Source of all values: a machine-learned model estimating the named method's output, not calculations or measurements. Some random noise has been added.

The ML-r2SCAN number for the dopant segregation energy of an interface between NbSi2 and SiGe(001) containing vanadium at an interstitial site (remark: an idealized interface) is -2.39 eV.
Using ML-r2SCAN, we find that the bulk-to-interface transfer energy (dopant energy at the best interface site minus that in the semiconductor) for the Ti_i defect at the buried interface of amorphous Nb2O5-covered Si(001) (remark: an idealized interface; a learned potential made the glass) is -1.4 eV.
Within the ML-r2SCAN approximation, the segregation energy per atom (most stable interface position minus a position inside the semiconductor) for the Ta_i defect at the SiGe(001) face beneath a layer of Sb (remark: an idealized interface) takes the value -1.5 eV.
The ML-r2SCAN result for the dopant segregation energy (positive if the dopant prefers the semiconductor interior to every interface site) of amorphous Sc0.9Si0.1O1.55 on Ge(001) with interstitial vanadium at the interface (remark: an idealized interface; a learned potential made the glass) is about -3.31 eV.
The dopant segregation energy (positive if the dopant prefers the semiconductor interior to every interface site) for interstitial W at the interface of FeB4 on SiGe(001) (remark: an idealized interface), according to ML-r2SCAN, is about -2.3 eV.
Estimated segregation energy (dopant energy at the best interface site minus that inside the semiconductor) for substitutional B at the interface that SiGe(001) forms with Li (bcc) (remark: an idealized interface) (ML-r2SCAN): about -0.14 eV.
